| Crystal | Symmetry | Method | Formation energy [eV per atom] |
|---|---|---|---|
| Au14Pb7Mn7Ca43 | P3m1 | ML-DFT (r2SCAN) | -0.5 |